According to ML-HSE, the (201) surface of TaCr4Ga4As3O24 (P21) (from the bulk band edges) has an ionization energy of 8.02 eV.

At the ML-HSE level, a (100)-oriented surface of rubidium tetrachlorogallate (Pnma, No. 62) (from the bulk band edges) shows an ionization energy of 8.13 eV.